Surrogate-model predictions

| formula | functional | remark | ideal work of separation [J/m^2] |
|---|---|---|---|
| cubic LaAlO3 (110) covered by cubic Na2Se (110) | estimated r²SCAN+rVV10 | - | 0.7 |
| P6/mmm LaCu2(10-11) on P-6m2 WC(10-11) | estimated r²SCAN+rVV10 | - | 3.1 |
| MoSi2-type TaNi2 (001) covered by orthorhombic Ag3Sn (100) | estimated r²SCAN+rVV10 | - | 3.2 |
| orthorhombic YGe (010) covered by cubic SrMg (110) | estimated r²SCAN+rVV10 | - | 1.5 |
| orthorhombic FeP2 (101) covered by tetragonal InGaAs2 (100) [zincblende (110)] | estimated r²SCAN+rVV10 | - | 1.3 |
| cubic Li2AgSb (100) covered by hexagonal ScB2 (10-11) | estimated r²SCAN+rVV10 | this method failed a lab check: work of separation | 2 |
| orthorhombic OsP2 (001) covered by hexagonal Cr2AlC (0001) | estimated r²SCAN+rVV10 | this method failed a lab check: work of separation | 4.7 |
| CuZn(110) on SiO2(101) (α-cristobalite structure) | estimated r²SCAN+rVV10 | this method failed a lab check: a work of adhesion's change between two substrates | 0.3 |
| I4/mcm Nb5Si3(110) on F-43m BeS(110) | estimated r²SCAN+rVV10 | this method failed a lab check: work of separation | 1.7 |
| fluorite-type HgF2 (110) covered by cubic LiBr (100) | estimated r²SCAN+rVV10 | - | 1 |
| cubic SrSe (100) covered by hexagonal Ta2GaC (0001) | estimated r²SCAN+rVV10 | this method failed a lab check: work of separation | 1.2 |
| CsCl-type TmTl (111) covered by trigonal Ta2C (0001) | estimated r²SCAN+rVV10 | - | 3.1 |
| rock-salt InTe (100) covered by A15 Nb3Au (110) | estimated r²SCAN+rVV10 | - | 2.4 |
| CsCl-type ThTe (110) covered by CsCl-type NdCd (111) | estimated r²SCAN+rVV10 | - | 1.6 |
| C15 ZrW2 (111) covered by orthorhombic V6Si5 (110) | estimated r²SCAN+rVV10 | - | 5.3 |
| Cd (0001) on top of layered boron nitride-type BN (0001) | estimated r²SCAN+rVV10 | this method failed its lab check | 0.3 |
| hexagonal NbB2 (10-11) covered by CaCu5-type YCo5 (11-21) | estimated r²SCAN+rVV10 | - | 3.9 |
| Os (0001) on top of BeAl2O4 (101) | estimated r²SCAN+rVV10 | this method failed a lab check: a work of adhesion's change between two substrates | 1.4 |
| orthorhombic SrN6 (011) covered by tetragonal Ti5Se4 (100) | estimated r²SCAN+rVV10 | this method failed a lab check: work of separation | 0.5 |
| orthorhombic CaTiO3 (010) covered by tetragonal Ba4Sb2O (001) | estimated r²SCAN+rVV10 | - | 1 |
| tetragonal TiGa3 (101) covered by cubic La (100) | estimated r²SCAN+rVV10 | - | 2.7 |
| CuZn (110) on top of Sn-terminated CaSnO3 (010) | estimated r²SCAN+rVV10 | this method failed a lab check: a work of adhesion's change between two substrates | 1.5 |
| R-3m NiBr2(0001) on R3m KNO3(11-20) | estimated r²SCAN+rVV10 | - | 0.2 |
| rutile IrO2 (100) covered by hexagonal Ti5Si3 (10-10) | estimated r²SCAN+rVV10 | - | 5.8 |